A fitted model's guesses for real and hypothetical materials (not first-principles results).

According to ML-r2SCAN+rVV10, an isolated Ti impurity in rhombohedral arsenic (R-3m) has a ΔH_sol (elemental solute reference) of -0.27 eV.
At the ML-r2SCAN meta-GGA level, monoclinic Ca10Mg2Zr3Ga10 (P2_1/m) shows a formation enthalpy of -0.44 eV/atom.
According to ML-r2SCAN meta-GGA, the (010) facet of orthorhombic NaZnGe (Imm2) has a workfunction of 2.66 eV.
At the ML-r2SCAN+U level, Ga4Ni7Sn3O19 (R3m) shows a shear modulus μ of 79 GPa.
According to an ML model of a dielectric-dependent hybrid with spin–orbit coupling, SrZrO3/Sr0.5Pb0.5ZrO3 on AgNbO3(001) (remark: this method failed a lab check) has a hole barrier from SrZrO3 into Sr0.5Pb0.5ZrO3 of -1.40 eV.
At the ML-r2SCAN+rVV10 level, hexagonal Ba3Tl3As4Sb2 (P-62m) (remark: without LO-TO splitting) shows a highest phonon wavenumber at q = 0 (without LO–TO splitting) of 204 cm⁻¹.
At the ML-r2SCAN meta-GGA level, non-crystalline H18Y82 (2.249 g/cm3) (remark: a learned potential made the glass) shows a static dielectric constant of 15.8.
At the ML-r2SCAN+rVV10 level, triclinic Mn3VCr4S11 (P-1) (300 K) shows a lattice thermal conductivity without isotope scattering of 6.4 W/(m·K).
According to ML-r2SCAN+rVV10, amorphous Ag24Sn10Te59Se7 (remark: a learned potential made the glass) has a density ρ of 6.63 g/cm3.
According to ML-r2SCAN meta-GGA, Co3Bi on amorphous HfO2 (remark: a learned potential made the glass) has an ideal work of separation with unrelaxed surfaces of 0.20 J m-2.
At the ML-r2SCAN meta-GGA level, TiCu3PtW (P21/m) shows a formation enthalpy of -0.20 eV/atom.
At the ML model of the study of a defect (r2SCAN, against HSE06's band edges) level, interstitial Ni in SrFeAsO (Cmc21) (remark: further charges may be stable) shows a defect formation enthalpy at mid-gap EF under the growth conditions most favourable to the defect of 1.52 eV.